Surrogate-model predictions

surrogate HSE06 predicts that the B_C-Pt_C complex in cubic diamond (C) (remark: shallow levels aren't counted) has a +1/0 level below the conduction band minimum of 3.77 eV.
estimated HSE06 gives the Cr interstitial adjacent to one Li atom in an interstitial position in zinc-blende GaP (F-43m) (remark: shallow levels aren't counted) a transition level below conduction band (+1/0) of 0.35 eV.
estimated HSE06 predicts that P substituting for O paired with a single Zn vacancy at nearest-neighbour distance in wurtzite ZnO (remark: shallow levels aren't counted) has a -1/-2 transition level relative to the CBM (downward) of 0.18 eV.
estimated HSE06 predicts that the 1NN complex of S substituting for As with one C atom in place of a host Al atom in zinc-blende AlAs (remark: shallow levels aren't counted) has a depth of the +2/0 level below the CBM of 1.32 eV.
surrogate HSE06 predicts that the nearest-neighbour pair of Li occupying one Al site and interstitial Li in α-Al2O3 (remark: shallow levels aren't counted) has a +1/0 level below the conduction band minimum of 7.25 eV.
estimated HSE06 predicts that Y at a site normally held by Hf in the first coordination shell of an extra Na atom between lattice sites in monoclinic HfO2 (P21/c) (remark: shallow levels aren't counted) has a CBM-referenced depth of ε(0/-1) of 0.04 eV.
ML-predicted HSE06 predicts that the Si vacancy as a nearest neighbour of Cd occupying one Si site in Si2N2O (Cmc21) (remark: shallow levels aren't counted) has an energy of the 0/-1 transition below the conduction band bottom of 4.85 eV.
ML-HSE06 gives nitrogen in place of one sulfur atom next to a Ti_W substitution in 2H-WS2 (remark: shallow levels aren't counted) a depth of the 0/-1 level below the CBM of 1.45 eV.
ML-HSE06 gives a complex of the Ti-on-Mo substitution and K occupying one Mo site at nearest-neighbour separation in bulk 2H-MoS2 (remark: shallow levels aren't counted) a E_C − ε(0/-1) of 1.19 eV.
estimated HSE06 gives a complex of B at a site normally held by C and Ge occupying one C site at nearest-neighbour separation in 4H-SiC (P63mc) (remark: shallow levels aren't counted) a E_C − ε(+1/0) of 2.36 eV.
ML-predicted HSE06 predicts that F on the O sublattice paired with Zn substituting for Hf at nearest-neighbour distance in HfSiO4 (I41/amd) (remark: shallow levels aren't counted) has a distance of the 0/-1 level below the conduction band of 6.38 eV.
ML-predicted HSE06 predicts that a complex of substitutional C on the O sublattice and P in place of one O atom in bixbyite Sc2O3 (remark: shallow levels aren't counted) has a +5/+3 transition level relative to the CBM (downward) of 3.26 eV.
ML-estimated HSE06 predicts that the Al_Zr-F_i pair in Hf0.5Zr0.5O2 in hafnia's polar orthorhombic form, with Hf and Zr in alternate (001) planes (remark: shallow levels aren't counted) has a transition level below conduction band (0/-2) of 3.81 eV.
ML-predicted HSE06 gives Hf on Sn's site next to interstitial N in litharge-type SnO (remark: shallow levels aren't counted) a transition level below conduction band (+1/-1) of 0.28 eV.
estimated HSE06 predicts that N on P's site next to interstitial Co in zinc-blende InP (remark: shallow levels aren't counted) has a +2/+1 transition level relative to the CBM (downward) of 1.1 eV.
ML-HSE06 predicts that F on O's site next to interstitial Cl in rutile GeO2 (P42/mnm) (remark: shallow levels aren't counted) has a +2/0 level below the conduction band minimum of 1.32 eV.
ML-estimated HSE06 predicts that a nearest-neighbor pair of an O atom at an interstitial site and a vacancy on the Ga site in wurtzite GaN (remark: shallow levels aren't counted) has a transition level below conduction band (+2/+1) of 2.99 eV.
ML-estimated HSE06 predicts that the S_O-V_O pair in monoclinic ZrO2 (remark: shallow levels aren't counted) has a CBM-referenced depth of ε(0/-1) of 0.22 eV.
estimated HSE06 gives interstitial Cu next to a Si_i interstitial in diamond cubic Si (Fd-3m) (remark: shallow levels aren't counted) a transition level below conduction band (+2/+1) of 1.02 eV.
ML-estimated HSE06 predicts that substitutional strontium on the lanthanum sublattice beside niobium on the lanthanum site in rhombohedral LaAlO3 (R-3c) (remark: shallow levels aren't counted) has a ε(0/-1) measured down from the conduction band edge of 1.24 eV.
estimated HSE06 predicts that the nearest-neighbour pair of one Mg atom in place of a host Zr atom and the F-on-O substitution in ZrSiO4 (I41/amd) (remark: shallow levels aren't counted) has a depth of the +2/+1 level below the CBM of 6.4 eV.
ML-HSE06 gives interstitial lithium beside a Cu_i interstitial in α-quartz SiO2 (P3221) (remark: shallow levels aren't counted) a +2/0 thermodynamic level below the CBM of 3.4 eV.
ML-HSE06 predicts that the B vacancy with the Mn interstitial as its nearest neighbour in zinc-blende BAs (remark: shallow levels aren't counted) has a CBM-referenced depth of ε(0/-1) of 1.21 eV.
surrogate HSE06 predicts that a W-on-B substitution neighboring vanadium in an interstitial position in h-boron nitride (remark: shallow levels aren't counted) has a (0/-) CTL below the CBM of 0.57 eV.